Estimates, from a fitted model

# ML-estimated volume per atom [Å³]; ML-estimated modulus of rigidity [GPa]; ML-estimated highest phonon frequency [cm⁻¹]; ML-estimated melting temperature T_m [kelvins]
yttrium chromium sulfide (Y3CrS6) 20.5 40 380 1700
Br1 O8 Si2 Tb3 13.66 60 1000 2000
K2 O8 Rb1 V2 Y1 16.86 25 940 1500
BAuH16C6Cl4O4 11.51 5.4 3500 370
lanthanum vanadium selenide (La8V7Se22) (space group No. 37) 22.7 33 270 1600
strontium bromide (SrBr3) 31.5 9 190 770
Y3P2 24.3 40 310 2300
B6 Cl1 Cs3 O10 15.07 28 1500 1100
Ba0.5MgNb2Pb2.5O9 13.74 51 820 1500
lanthanum tin sulfide (La2SnS5) 22.3 35 340 1700
Ge2 P4 Yb3 20.6 42 350 1500
CsZn3Sb3K8O15 (space group P21/c) 16.08 28 700 1300
Co0.98Ni0.02F2 11.65 36 520 1400
BaPd(SeO3)2 16.97 13 840 1000
thallium indium sulfide (TlIn5S8) 23.1 21 350 1200
rubidium strontium tantalum oxide (RbSr2Ta3O10) 14.51 64 890 1900